| Formula | Space group | Method | Remark | Result |
|---|---|---|---|---|
| C15H14F3N3O3 | #2 | ML-r2SCAN+rVV10 | - | hole mass 11.9 m_e |
| YGa3Te6(100) | #10 | ML-r2SCAN+rVV10 | - | ionization energy 5.23 eV |
| PbHfO3/BaSnO3 on KNbO3(001) | - | an ML model of a dielectric-dependent hybrid + SOC | this method failed a lab check | hole barrier from the first layer into the second 1.35 eV |
| Co6PbP | #200 | ML-r2SCAN | - | plasma frequency 3.09 eV |
| K3InCl6 | #14 | ML-r2SCAN+rVV10 | - | hole mass 13.6 m_e |
| CrNi4Sn(110) | #216 | ML-r2SCAN | - | work function 4.39 eV |
| Mn5HfSi4(001) | #123 | ML-RPBE | - | adsorption energy of N by RPBE -1.24 eV |
| NiFe2O4(100) (Imma) [spinel (110)]/ThOTe(001) (P4/nmm) heterostructure | - | ML-r2SCAN+rVV10 with HSE06 band edges | - | valence offset (film less substrate) -1.38 eV |
| Pb(111)–1L arsenene interface | - | ML-r2SCAN+rVV10 | - | unrelaxed work of separation 0.41 J/m² |
| Cs2Al2Rh2O7 | #44 | ML-HSE06 | - | estimated band gap 3.03 eV |
| Ge26Si6Sn14Te54 glass | - | ML-r2SCAN | a learned potential made the glass | static dielectric constant 32.4 |
| VNiIr2 | #166 | ML-r2SCAN | - | energy of formation -0.40 eV/atom |